These calculated values have been blurred a little, so none is exact.

With the approximate HSE06 hybrid DFT functional, the transition level above valence band (+1/0) for a complex of C incorporated on the N sublattice and Hf incorporated on the Al sublattice in wurtzite aluminium nitride works out to about 1.1 eV.
For a complex of C incorporated on the O sublattice and Ge incorporated on the Al sublattice in alpha-aluminium oxide (remark: C_O–Ge_Al(-3) has rearranged away from the named sites), the transition level above valence band (-1/-3) expected from approximate r2SCAN meta-GGA is about 6.1 eV.
In the approximate HSE06 hybrid DFT description of a complex of N incorporated on the O sublattice and the Cu interstitial in quartz (silicon(IV) oxide) (P3221, no. 154), the transition level above valence band (+1/0) is 2.1 eV.
The predicted transition level above valence band (-1/-2) for a complex of Au at a substitutional site and the Li interstitial in diamond cubic elemental silicon (Fd-3m, no. 227), using approximate r2SCAN meta-GGA, is about 1.12 eV.
The approximate HSE06 hybrid DFT prediction for the transition level above valence band (+2/0) of a complex of Re incorporated on the Mo sublattice and the H interstitial in 2H-molybdenum(IV) sulfide is about 0.09 eV.
Approximate r2SCAN meta-GGA | C incorporated on the N sublattice in h-boron nitride (P63/mmc, no. 194) | transition level above valence band (0/-1) | about 1.37 eV
According to approximate r2SCAN meta-GGA, the transition level above valence band (+2/0) for a vacant O site in α-quartz germanium oxide (P3121, no. 152) equals 1.6 eV.
